| Formula | Space group | Theory | Remark | Result |
|---|---|---|---|---|
| Cu2HgSiTe4(001) contacted by Ag(100), coincidence cell 2 | - | ML-r2SCAN+rVV10 with HSE06 band edges | this method failed a lab check | n-type SBH 0.15 eV |
| Sc3RuN | Pm-3m | ML-r2SCAN | - | bulk elastic modulus 137 GPa |